Estimates for ideal, clean interfaces

We ran estimated r2SCAN+rVV10 on Pnma YScO3(100) on P-4m2 Ga2AsP(100) [zincblende (110)] and found that its W_sep is 1.4 J/m².